Within ML-r2SCAN+U, CrAlNa<sub>6</sub>Br<sub>4</sub>F<sub>8</sub> in P2, monoclinic is found to have an estimated electronic band gap of 3.07 eV.
Within ML-HSE06 + SOC, ZnTe/Al0.875Ga0.125As0.9375P0.0625 on GaAs(001) (remark: this method failed a lab check) is found to have a valence band offset (ZnTe relative to Al<sub>0.875</sub>Ga<sub>0.125</sub>As<sub>0.9375</sub>P<sub>0.0625</sub>) of 0.83 eV.
Within ML-DD-RSH-CAM, a vacant phosphorus site in AlGaAsP in R3m, rhombohedral (remark: further charges may be stable) is found to have a (+/0) thermodynamic transition level above the valence band edge of 1.11 eV.
Within ML-r2SCAN, ZnSr<sub>2</sub>AsP in Cmc2<sub>1</sub>, orthorhombic is found to have a static ε<sub>r</sub> of 16.8.
Within ML-r2SCAN+rVV10, quasi-harmonic to first order, the sodium aluminum selenide NaAlSe<sub>2</sub> in I-42d, tetragonal is found to have a mean linear thermal expansion coefficient at 300 K from r2SCAN of 12.9 10⁻⁶/K.
amorphous Mg44As36Ta13Y7 oxynitride with 20% N was studied in an ML model of a learned potential, where its ρ equals 4.63 g/cm3.
Within ML-r2SCAN with HSE06 band edges, a sulfur atom occupying a nitrogen lattice site in Ca<sub>3</sub>BN<sub>3</sub> in P4/mmm, tetragonal (at the chemical potential limit most favorable to the defect) (remark: further charges may be stable) is found to have a defect formation enthalpy with the Fermi energy at midgap of 0.70 eV.
AuSnBe<sub>6</sub>Hf<sub>7</sub>C<sub>8</sub> in P1, triclinic was studied in ML-r2SCAN, where its E<sub>form</sub> equals -0.65 eV per atom.
Within ML-r2SCAN, K2In3Ag7Rh12Se27 in P21/c is found to have a static ε<sub>r</sub> of 19.5.
monolayer TiS3 on Au(100) was studied in ML-r2SCAN+rVV10, where its unrelaxed work of adhesion equals 0.71 J m⁻².
The (01-1) surface of hafnium zinc gallium oxide Hf<sub>4</sub>Zn<sub>3</sub>Ga<sub>11</sub>O<sub>11</sub> in P-1, triclinic was studied in ML-r2SCAN, where its surface energy σ equals 0.72 J m⁻².
Within ML-r2SCAN with hybrid band edges, the Si/a-Y<sub>0.8</sub>Hf<sub>0.2</sub>O<sub>0.97</sub>N<sub>0.42</sub> interface (remark: a learned potential made the glass; this method failed a lab check) is found to have a conduction-band offset ΔE<sub>c</sub> (Y<sub>0.8</sub>Hf<sub>0.2</sub>O<sub>0.97</sub>N<sub>0.42</sub> minus Si) of 1.17 eV.
Within ML-r2SCAN+U, the bismuth manganese oxide BiMnO<sub>4</sub> in P2/c, monoclinic is found to have an E<sub>form</sub> of -1.42 eV per atom.
Within ML-G0W0 with spin-orbit coupling, CdSiO3 in Pmmm is found to have an estimated electronic band gap of 5.20 eV.
Within ML-r2SCAN, Ta<sub>6</sub>VRu<sub>5</sub> intermetallic in Cmmm, orthorhombic is found to have a room-temperature resistivity of 50 μΩ cm.
Within ML-r2SCAN, ZnSr<sub>2</sub>BaSi<sub>2</sub>O<sub>8</sub> in P-1, triclinic (remark: without LO-TO splitting) is found to have a highest-frequency Γ mode without LO–TO splitting of 994 cm-1.